Estimated by a model fitted to DFT

According to surrogate HSE06, vacancy-assisted Bi on Si sites (with V_Si) carrying total charge -1 in SiC (P63mc) (4H) has a kinetic barrier to long-range diffusion of 4.59 eV.